Calculated results with some random noise added

When the nitrogen-titanium pair (NO–TiHf) in ferroelectric orthorhombic HfO2 is calculated with approximate HSE06, the binding energy of the complex (> 0 is attractive) for Fermi level in the middle of the gap is 0.45 eV.